Q: What does ML-r²SCAN+rVV10 with HSE06 band edges give for a Cd antisite on the Sr site in Cd1 Se2 Sr1 in Pm (in the growth that favours it most) (remark: further charges may be stable)?
A: The formation energy (EF = Eg/2) is 0.47 eV.

Q: What does ML-r²SCAN+rVV10 give for Ga1 Te5 Y6(131) surface in C2/m?
A: The work function is 3.12 eV.

Task: estimate the ML-HSE06 result for Ba2 Mn1 O6 Sc1 in Fm-3m.
Answer: predicted electronic band gap 0.00 eV

Task: estimate the ML-r²SCAN+U result for Cu2 Ga1 O23 S4 V3 in P-1.
Answer: effective mass of electrons 15.7 m_0

Task: estimate the ML-r2SCAN result for Er2 La2 Na2 O10 Te1 in P21/c.
Answer: static dielectric constant ε0 16.1

Q: What does ML-r2SCAN give for C3 Ir2 Ta1 Zr2(110) surface in I4/mmm?
A: The work function is 3.95 eV.

Q: What does ML-r2SCAN give for NaGaSi7 in C2/m (remark: without LO-TO splitting)?
A: The highest Γ-point phonon frequency is 482 cm^-1.

Task: estimate the ML-r²SCAN+U+rVV10 and HSE06 result for F6 Li1 Mn2 Na1 in R3.
Answer: static dielectric constant ε0 7.7

Q: What does ML-r2SCAN give for Al7 Ir2 La1 Mg1 in Pbam?
A: The formation enthalpy is -0.69 eV per atom.

Q: What does ML-r2SCAN give for AlV2FeC2 in Fdd2?
A: The direction-averaged coefficient of linear thermal expansion (CLTE) at room temperature is 6.8 ppm/°C.

Q: What does ML-HSE06 + spin-orbit coupling give for the AlGaAs (37.5% Al)/AlGaAs (25% Al) heterojunction, pseudomorphic on In0.6875Al0.3125P(001) (remark: this method failed a lab check)?
A: The CBO (Al0.25Ga0.75As − Al0.375Ga0.625As) is -0.13 eV.

Q: What does an ML model of the study of adsorption in HSE06+D4 (starting from r²SCAN's structures) give for Mn1 O16 Zr7(201) surface in P2/m?
A: The HSE06-D4 adsorption energy of NH3 is -1.61 eV.

Q: What does ML-r²SCAN+rVV10 give for the Ir(111)/orthorhombic perovskite-structured LaGaO3(100) interface (remark: this method failed a lab check)?
A: The work of separation is 1.55 J m⁻².

Task: estimate the ML-r2SCAN result for Sc6AlSbMo7C11 in R3m.
Answer: K0 207 GPa

Q: What does ML-r²SCAN+rVV10 give for 1L-ZrS3 in contact with IrO2(110)?
A: The unrelaxed work of separation W_sep is 0.80 J m⁻².

Q: What does ML-r2SCAN give for ScAuGe in Pnma?
A: The ρ(300 K) is 66 micro-ohm cm.

Task: estimate the ML model of a dielectric-dependent hybrid + spin-orbit coupling result for the SrHf0.5Ti0.5O3/KNbO3 heterojunction, pseudomorphic on KTa0.75Sb0.25O3(001) (remark: this method failed a lab check).
Answer: CBO (KNbO3 − SrHf0.5Ti0.5O3) -1.58 eV

Task: estimate the ML-r2SCAN result for Ba2 Ga1 Li1 O4 in P3221 (remark: without LO-TO splitting).
Answer: highest Γ-point phonon frequency 698 cm^-1

Q: What does ML-r2SCAN give for the InP(100)/VSn2 interface?
A: The specific interfacial energy is 0.66 J m⁻².

Q: What does ML-HSE06 give for interstitial Cu in sperrylite (platinum diarsenide) (remark: further charges may be stable)?
A: The (+/0) CTL above the VBM is 0.60 eV.

Task: estimate the ML-r²SCAN+rVV10 result for CsCaVO4 in R3.
Answer: average LTC at room temperature excluding isotope scattering, from r2SCAN Boltzmann transport calculations 0.95 W/(m·K)

Q: What does ML-r²SCAN with HSE06 band edges give for the AlN(000-1)/Cd interface (remark: this method failed a lab check)?
A: The n-SBH is 3.84 eV.

Q: What does ML-r2SCAN give for F13 K5 Zr2 in C2/m?
A: The effective mass of electrons is 9.2 m_0.

Q: What does ML-r2SCAN give for Cd3Nb in contact with a-ZrO2 (remark: a learned potential made the glass)?
A: The unrelaxed work of separation is 0.77 J m⁻².

Q: What does ML-r²SCAN with HSE06's shift give for amorphous Y0.4Si0.36B0.13Hf0.11O1.74 (remark: a learned potential made the glass; this method failed a lab check)?
A: The predicted Tauc gap is 6.15 eV.

Q: What does ML-r2SCAN give for Sr6Ge in P4/nmm?
A: The shear modulus of elasticity is 9.8 GPa.

Task: estimate the ML-r²SCAN+rVV10 with HSE06 band edges result for Pm-3n W(100) on P63mc GaN(10-10) (remark: this method failed a lab check).
Answer: n-SBH 0.97 eV

Q: What does ML-HSE06 give for substitutional N on the O site in Cd1 O5 Zn4 in I-4m2 (remark: further charges may be stable)?
A: The (+/0) CTL above the VBM is 0.37 eV.

Q: What does ML-r²SCAN+rVV10 give for the (103) facet of neodymium cobaltate (NdCoO3) in Pnma (remark: 4f levels left out)?
A: The E_vac − E_VBM is 5.50 eV.

Task: estimate the ML-HSE06 + spin-orbit coupling result for Zn0.5Cd0.5Se/In0.625Al0.375P0.6875Sb0.3125 on InP(001) (remark: this method failed a lab check).
Answer: VBO (Zn0.5Cd0.5Se − In0.625Al0.375P0.6875Sb0.3125) -0.90 eV

Q: What does ML-PBEsol give for Al1 Ca5 Sm2(102) surface in P21/m?
A: The work function is 2.91 eV.

Task: estimate the ML-DD-RSH-CAM result for substitutional Mg on the Sc site in Bi1 Sc1 Te3 in R3m (remark: further charges may be stable).
Answer: (0/−) CTL above the VBM 0.00 eV